# A fitted model's guesses for possibly hypothetical materials (not simulated directly)

We ran ML-r²SCAN on HfTaCN [P-3m1] and found that its shear modulus is 198 GPa.

When Zn<sub>2</sub>FePd<sub>9</sub> [P4/mmm] is calculated with ML-r²SCAN, the shear modulus is 49 GPa.

When V<sub>3</sub>Pd<sub>3</sub>Mo<sub>2</sub> [Immm] is calculated with ML-r²SCAN, the shear modulus is 77 GPa.

When Ra<sub>6</sub>La<sub>3</sub>MgSi<sub>2</sub>Pd<sub>9</sub> [R3m] is calculated with ML-r²SCAN, the shear modulus is 13.7 GPa.

When LaRhSb [I4<sub>1</sub>md] is calculated with ML-r²SCAN, the shear modulus is 27.4 GPa.

When SbTe<sub>3</sub>O<sub>8</sub> [Ia-3] is calculated with ML-r²SCAN, the shear modulus is 31.3 GPa.

When Ba<sub>4</sub>SI<sub>3</sub> [R-3m] is calculated with ML-r²SCAN, the shear modulus is 13.3 GPa.

When Ga<sub>3</sub>BC<sub>3</sub> [R3c] is calculated with ML-r²SCAN, the shear modulus is 79 GPa.